Surrogate-model predictions

P63/mmc Zr3Al3C5(0001) on I4/mcm Zr2Ni(110) by estimated r2SCAN+rVV10 → work of separation 3.21 J/m2
orthorhombic Cr3C2 (001)/cubic YP (100) stack by estimated r2SCAN+rVV10 → work of separation 2.64 J/m2
monoclinic MoO2 (010)/L12 HfIr3 (111) stack by estimated r2SCAN+rVV10 → work of separation 2.9 J/m2
orthorhombic ThS2 (100)/tetragonal SrS2 (112) stack by estimated r2SCAN+rVV10 → work of separation 0.51 J/m2
α-CdP2 (100)/pyroxene-type BiGaO3 (001) stack by estimated r2SCAN+rVV10 → work of separation 0.92 J/m2
bcc Li (110)/trigonal La2O2S (01-11) stack by estimated r2SCAN+rVV10 (remark: this method failed a lab check: work of separation) → work of separation 0.74 J/m2
Au (111)/Al2SiO5 (101) (andalusite structure) interface by estimated r2SCAN+rVV10 (remark: this method failed a lab check: a work of adhesion's change between two substrates) → work of separation 0.45 J/m2
P6/mmm ScB2(10-11) on Ibam Ba2ZnAs2(010) by estimated r2SCAN+rVV10 (remark: this method failed a lab check: work of separation) → work of separation 0.87 J/m2
orthorhombic Pd2B (010)/monoclinic Zn2V2O7 (110) stack by estimated r2SCAN+rVV10 (remark: this method failed a lab check: work of separation) → work of separation 0.92 J/m2
cubic PtAl (110)/cubic LaS (100) stack by estimated r2SCAN+rVV10 → work of separation 2.03 J/m2
orthorhombic KAuO2 (001)/rhombohedral RbHoS2 (0001) stack by estimated r2SCAN+rVV10 → work of separation 0.44 J/m2
Fm-3m DyH2(111) on F-43m Li2AgSb(110) by estimated r2SCAN+rVV10 (remark: this method failed a lab check: work of separation) → work of separation 1.17 J/m2
α-Ti3AlC2 (0001)/cubic ZrB12 (100) stack by estimated r2SCAN+rVV10 → work of separation 4.97 J/m2
cubic ScPt3 (110)/hexagonal V2AlC (0001) stack by estimated r2SCAN+rVV10 → work of separation 5.2 J/m2
tetragonal TiAlN2 (110) [rock salt (100)]/hexagonal MoN (10-10) stack by estimated r2SCAN+rVV10 → work of separation 3.06 J/m2
cubic Rb2O (111)/cubic GeTe (110) stack by estimated r2SCAN+rVV10 → work of separation 0.41 J/m2
hexagonal NbAu2 (10-10)/trigonal BaMg2Sb2 (10-11) stack by estimated r2SCAN+rVV10 (remark: this method failed a lab check: work of separation) → work of separation 1.95 J/m2
Cu (111)/MoC (10−11) (tungsten carbide structure) interface by estimated r2SCAN+rVV10 (remark: this method has passed no lab check, and failed one on pairs that react) → work of separation 3.14 J/m2
rhombohedral Bi4Se3 (0001)/cubic ScS (100) stack by estimated r2SCAN+rVV10 → work of separation 0.72 J/m2
tetragonal SrGa4 (101)/cubic TiN (100) stack by estimated r2SCAN+rVV10 → work of separation 1.13 J/m2
cubic YPd3 (100)/cubic BP (100) stack by estimated r2SCAN+rVV10 (remark: this method failed a lab check: work of separation) → work of separation 3.49 J/m2
Co(0001) on NaF(110) (rock salt structure) by estimated r2SCAN+rVV10 (remark: this method failed a lab check: a work of adhesion's change between two substrates) → work of separation 0.54 J/m2
cubic GaSb (110)/tetragonal Ba2ZrO4 (110) stack by estimated r2SCAN+rVV10 → work of separation 0.62 J/m2
cubic SrTiO3 (100)/kesterite Cu2ZnGeTe4 (001) stack by estimated r2SCAN+rVV10 → work of separation 0.95 J/m2
δ-NbN (100)/CsCl-type NdCd (100) stack by estimated r2SCAN+rVV10 → work of separation 1.93 J/m2
cubic Pd13Te3 (100)/fcc Ag (100) stack by estimated r2SCAN+rVV10 → work of separation 2.33 J/m2
Y (0001)/Sc2Si2O7 (110) (thortveitite structure) interface by estimated r2SCAN+rVV10 (remark: this method failed a lab check: a work of adhesion's change between two substrates) → work of separation 1.6 J/m2
P-3m1 PtTe2(0001) on I-42d CdSnP2(110) by estimated r2SCAN+rVV10 (remark: this method failed a lab check: work of separation) → work of separation 0.42 J/m2
Pm-3m MgPd(111) on Cmc21 Sr2Nb2O7(010) by estimated r2SCAN+rVV10 (remark: this method failed a lab check: work of separation) → work of separation 1.2 J/m2
CrB-type NiB (010)/tetragonal Ba2ZrO4 (001) stack by estimated r2SCAN+rVV10 (remark: this method failed a lab check: work of separation) → work of separation 0.88 J/m2
hexagonal NbN (10-12)/tetragonal SrGa4 (101) stack by estimated r2SCAN+rVV10 → work of separation 3.13 J/m2
Cmcm ScSi(001) on Pm-3m FeCo(110) by estimated r2SCAN+rVV10 → work of separation 3.13 J/m2